Al₂TeS₂ (I4₁md, no. 109), Sᵢ defect / ML-HSE (remark: further charges may be stable) / transition level above valence band (+1/0): 0.38 eV
YCo₁₂B₆(10-17) surface (R-3m, no. 166) / ML-r²SCAN / work function: 4.32 eV
Nb₄InGaB₂ (P-6m2, no. 187) / ML-r²SCAN / shear modulus: 103 GPa
amorphous Al63Cu32Hf5 oxide / ML-r2SCAN+rVV10 (remark: a learned potential made the glass) / Young's modulus: 133 GPa
SnS₂(0001)/AgGaS₂(101) heterointerface / ML-r2SCAN+rVV10 with HSE06 band edges / valence offset (film less substrate): -1.28 eV
a-SiO₂/a-HfO₂ heterostructure with a ternary oxide interlayer of 50 cation% Nb and 50 cation% Ge / ML-r²SCAN (remark: a learned potential made the glass; this method failed a lab check; the HfO2 is largely crystalline) / threshold shift: -0.146 V
(SiO₂)₀.₆₃(B₂O₃)₀.₁₈₅(Al₂O₃)₀.₁₈₅ glass / ML-r²SCAN (remark: a learned potential made the glass) / static dielectric constant: 4.43
NaIn3SnAs2P2 (R3m) / ML-r2SCAN+rVV10 / hole mass: 0.44 m_e
Zr (P63/mmc), dilute Al solute / ML-r²SCAN / heat of solution from its element: -0.83 eV
Ba₂Nb₂FeHO₉ (Cmc2₁, no. 36) / ML-PBEsol+U / static dielectric constant: 46.4
orthorhombic MoF₆ / ML-r2SCAN+rVV10 / bulk modulus: 15.1 GPa
Lu₃Sn/a-HfO₂ stack / ML-r²SCAN (remark: a learned potential made the glass) / unrelaxed work of separation: 3.52 J/m²
Ta₅Nb₃V₂Co₃Ni₂ (Fmmm, no. 69) / ML-r²SCAN / plasma frequency: 2.56 eV
Cu₂CoO₄ (C2/m, no. 12) / ML-r²SCAN / shear modulus: 55 GPa
Hf₅Si₃ contact to Si(001), with Se segregated at the interface / ML-r2SCAN with HSE06 band edges (remark: this method failed a lab check) / electron barrier: 0.27 eV
Ho₂Ge₂O₇ (P4₁2₁2, no. 92) / ML-r2SCAN+rVV10 / formation energy: -2.91 eV per atom
Ni₂In contact to CdZnTe₂(110) / ML-r2SCAN with HSE06 band edges (remark: this method failed a lab check) / electron barrier: 0.61 eV
Rb₂Se₃(110)/SiSe₂(110) heterointerface / ML-r2SCAN+rVV10 with HSE06 band edges / valence offset (film less substrate): 1.49 eV
La₆IrSe₂(10-10) surface (P-62m, no. 189) / ML-r²SCAN / work function: 2.67 eV
VPt₂O₆ (Ibam, no. 72) / ML-r²SCAN / formation energy: -1.23 eV per atom
W (Pm-3n), dilute Sb solute / ML-r²SCAN / heat of solution from its element: 1.92 eV
Ca₈Au₂Zn (Cm, no. 8) / ML-r2SCAN+rVV10 / estimated band gap: 0.00 eV
Fr2Te2S (Cc) / ML-GGA-PBEsol / formation energy: -0.73 eV per atom
Th₃N₄(0001)/KMgF₃(100) heterointerface / ML-r2SCAN+rVV10 with HSE06 band edges / valence offset (film less substrate): 5.20 eV